Learned estimates of DFT results (not first-principles results):

Zr5PdBi3 (space group P63/mcm) / ML-DFT (r2SCAN) / resistivity at 300 K 69 μΩ cm
Li63Al8N8 (space group P3m1) / ML-DFT (r2SCAN) / resistivity at 300 K 17.0 μΩ cm
CePt2In2 (space group P2_1/m, monoclinic) / ML-DFT (r2SCAN) / resistivity at 300 K 51 μΩ cm
V3B2 (space group P4/mbm, tetragonal) / ML-DFT (r2SCAN) / resistivity at 300 K 9.7 μΩ cm